Machine-learning estimates, not calculations

monoclinic HfO2, Ag-on-Hf substitution and Cd occupying one Hf site side by side
functional: ML-estimated HSE06
binding energy (positive if they attract) (Fermi level at the conduction band's bottom): -1.02 eV